Neither calculated nor measured, every value below is a machine-learned model's estimate of what the named method would find. Some random noise has been added.

Turning to Si-I containing an extra B atom between lattice sites attached to a vacancy with four Se on neighbouring lattice sites, the surrogate hybrid DFT (HSE06) interstitial trapping energy (energy before capture minus energy after, neutral charge states throughout) amounts to 2.7 eV.
Surrogate hybrid DFT (HSE06) | an interstitial manganese atom next to a lanthanum dopant on a silicon site in zinc blende SiGe (atomically ordered alloy) | complex binding energy for neutral defects (isolated defects minus complex) | 2.1 eV
Estimated binding energy (positive if they attract) (between neutral defects) for the iron–hafnium complex (Fe_Si–Hf_Si) in diamond cubic Si (surrogate hybrid DFT (HSE06)): 1.5 eV.
The total binding energy that surrogate hybrid DFT (HSE06) assigns to a single Sn3SV defect in α-germanium (remark: all defects neutral) is 4.0 eV.
Method: surrogate hybrid DFT (HSE06); property: cluster binding energy (isolated neutral vacancy and dopants minus the neutral cluster); structure: the N2Sb2V cluster in diamond-cubic Ge (Fd-3m); value: 6.6 eV.
In surrogate hybrid DFT (HSE06), the complex binding energy for neutral defects (positive if bound) associated with the Br-Si pair (Br(Ge)–Si(Ge)) in germanium (Ge) is about 0.8 eV.
Applied to Pt on Si's site next to interstitial Ta in diamond cubic Si (Fd-3m), surrogate hybrid DFT (HSE06) gives the E_b (positive if bound) for neutral pair from neutral constituents as 1.79 eV.
